* triclinic C8H24InPSi2 (P-1, no. 2): ML-DFT-HSE06 estimated E_g 5.06 eV
* monoclinic double perovskite Ba2NdNbO6 (C2/m, no. 12): ML-DFT-HSE06 (remark: 4f levels left out) estimated E_g 4.56 eV
* rhombohedral lutetium hafnium sulfide Lu2Hf3S9 (R-3m, no. 166): ML-DD-r2SCANH with spin-orbit coupling estimated E_g 2.40 eV
* hexagonal nickel tantalum selenide NiTa4Se8 (P6_3/mmc, no. 194): ML-DFT-HSE06 estimated E_g 0.00 eV
* monoclinic CaSmNiFeO6 (Pc, no. 7): ML-DFT-HSE06 (remark: 4f levels left out) estimated E_g 0.52 eV
* Sr2Si (Pnma): ML-HSE06+D3 estimated E_g 0.75 eV
* Ca3MoN4 (P21/m): ML-DFT-HSE06 estimated E_g 3.20 eV
* TiCoOsAl (Pbcm): ML-DFT-HSE06 estimated E_g 0.61 eV
* PuZr15O32 (P1): ML-PBE0 estimated E_g 4.47 eV
* H7HgGa8Te16 (I-4): ML-HSEsol estimated E_g 0.23 eV
* triclinic H14PtC10O4 (P-1, no. 2): ML-evGW0 estimated E_g 4.99 eV
* monoclinic K2Cr2O7·2H2O (P2_1, no. 4): ML-DFT-HSE06 estimated E_g 4.37 eV
* monoclinic YFeGeO5 (C2/c, no. 15): ML-DFT-HSE06 estimated E_g 3.87 eV
* orthorhombic cesium thallium fluoride CsTlF4 (Pnma, no. 62): ML-DFT-HSE06 estimated E_g 4.49 eV
* K3Mn2Cl7 (I4/mmm): ML-DFT-HSE06 estimated E_g 5.45 eV
* orthorhombic strontium magnesium oxide SrMgO2 (Pnma, no. 62): ML-GW (G₀W₀@r2SCAN) estimated E_g 6.03 eV
* K8Na8Pb7SnF48 (P312): ML-PBE0 estimated E_g 6.59 eV
* hexagonal Sr4ScSi4N3 (P-62m, no. 189): ML-DFT-HSE06 estimated E_g 0.00 eV
* rhombohedral aluminum gallium sulfide AlGaS3 (R3m, no. 160): ML-DFT-HSE06 estimated E_g 3.07 eV
* tetragonal intermetallic La4Sc4Cu5Ag (P4/mbm, no. 127): ML-DFT-HSE06 estimated E_g 0.00 eV
* Na2CdF4 (Pbam): ML-DFT-HSE06 estimated E_g 6.13 eV
* tetragonal calcium zinc tungsten oxide CaZnW2O8 (P-4n2, no. 118): ML-PBE0 estimated E_g 5.83 eV
* orthorhombic Nb(S2)(P2S6) (Cmce, no. 64): ML-DFT-HSE06 estimated E_g 2.30 eV
* WRe2N3 (P4/mmm): ML-DFT-HSE06 estimated E_g 0.00 eV